Task: estimate the ML-r²SCAN result for La2Rh3AuSn4 (P-4m2).
Answer: rigidity modulus 23.9 GPa

Task: estimate the ML-r²SCAN result for MgTi₃O₆ (R3, No. 146).
Answer: formation enthalpy -3.19 eV/atom